Rough figures, taken from calculations and perturbed at random

{"compound": "GeO2", "space_group": "P42/mnm", "system": "Sn migration by the vacancy mechanism, rutile, on Ge's site, paired with a vacancy of Ge, charge -4", "method": "approximate DFT (r2SCAN)", "energy barrier for migration along [0 0 1] [eV]": 3.15}